Estimates, from a fitted model

ML-estimated room-temperature thermal conductivity [W m⁻¹ K⁻¹]:
HfZnCdS4 1.60
Zn0.8Cu0.2PO2 3.05
Sc2Ga3Ag3S9 0.90
Fm-3m Rb2ZrI6 0.499
Cs2NaCrCl6 0.76
Hf3Sb4Pt3 2.43
P-1 Tm2W4SeO14 1.98
PtSb3Ti5 3.88
Sr4La3ErO10 1.12
K0.75Ag0.25LuW2O8 2.10
Cs6Al2Te7PtSe3 0.409
CaZrTe3 0.93
Fe2Si2O7 7.5
LaCr3(BiO3)4 1.31
ZnSiAsP 11.7
Mn3Ge2Se6 2.73
AuMgBi 12.3
Sr4ErB3O10 1.56
BaH 19.9
Sr0.8Ba0.2C2 3.66
Cs1.98Na0.02Te 0.69
GaO 20.1
Al4Si3O12 8.8
Pnnm RuMn2 17.5
Ca4GdGa3O10 2.45
InYSO2 7.3
W0.36Nb0.64O3 2.71
Ba2Sn2PdS6 0.93
NbCoTe5 9.6
Ia-3 Co2O3 16.6
Hg6As4PbCl6 0.476
Sr6Si5C2 1.82